Estimates for ideal, clean interfaces

Crystal & Theory & Remark & Result \\
\hline
Au(110) [Fm3̄m] deposited on Os(0001) [P6₃/mmc] & ML-predicted r2SCAN+rVV10 & - & work of separation (WoS) 3.3 J m⁻² \\
LaSe(100) [Fm3̄m] deposited on NbAu₂(101̄0) [P6/mmm] & ML-predicted r2SCAN+rVV10 & - & work of separation (WoS) 2.1 J m⁻² \\
TbMg(110) [Pm3̄m] deposited on Sr₄As₂O(001) [I4/mmm] & ML-predicted r2SCAN+rVV10 & this method failed a lab check: work of separation & work of separation (WoS) 0.8 J m⁻² \\
Hf₅Si₃(101̄0) [P6₃/mcm] deposited on Hf₅Al₃N(101̄0) [P6₃/mcm] & ML-predicted r2SCAN+rVV10 & - & work of separation (WoS) 4.5 J m⁻² \\
Mg(101̄0) [P6₃/mmc] deposited on HfH₂(112) [I4/mmm] & ML-predicted r2SCAN+rVV10 & - & work of separation (WoS) 1.7 J m⁻² \\
Co₂B(101) [I4/mcm] deposited on Ge(111) [Fd3̄m] & ML-predicted r2SCAN+rVV10 & this method failed a lab check: work of separation & work of separation (WoS) 2.7 J m⁻² \\
Be(0001) [P6₃/mmc] deposited on MgO(100) [Fm3̄m] & ML-predicted r2SCAN+rVV10 & this method failed a lab check: work of separation & work of separation (WoS) 0.6 J m⁻² \\
P-6m2 NbN(10-11) on Cmc21 MoP2(010) & ML-predicted r2SCAN+rVV10 & - & work of separation (WoS) 2.6 J m⁻² \\
I4/mmm TiH2(101) on P63/mmc LiO(10-12) & ML-predicted r2SCAN+rVV10 & this method failed a lab check: work of separation & work of separation (WoS) 3.5 J m⁻² \\
CoGe(100) [C2/m] deposited on TlF(100) [Pbcm] & ML-predicted r2SCAN+rVV10 & this method failed a lab check: work of separation & work of separation (WoS) 0.6 J m⁻² \\
Sc(0001) on Ta2O5(111) (B-type pentoxide structure) & ML-predicted r2SCAN+rVV10 & this method failed a lab check: a work of adhesion's change between two substrates & interfacial cleavage energy 2.6 J m⁻² \\
FeNi₃(111) [Pm3̄m] deposited on MnBi(101̄0) [P6₃/mmc] & ML-predicted r2SCAN+rVV10 & - & work of separation (WoS) 2.3 J m⁻² \\
NbIr(101) [P4/mmm] deposited on ZrSiO₄(110) [I4₁/amd] & ML-predicted r2SCAN+rVV10 & this method failed a lab check: work of separation & work of separation (WoS) 1.8 J m⁻² \\
Fm-3m Pd(110) on Pnma Nb2C(100) & ML-predicted r2SCAN+rVV10 & - & work of separation (WoS) 4.4 J m⁻² \\
W₂B(101) [I4/mcm] deposited on GaGeTe(0001) [R3̄m] & ML-predicted r2SCAN+rVV10 & this method failed a lab check: work of separation & work of separation (WoS) 1.5 J m⁻² \\
Pmmn Cu3Sn(001) on Fm-3m SrS(100) & ML-predicted r2SCAN+rVV10 & this method failed a lab check: work of separation & work of separation (WoS) 0.7 J m⁻² \\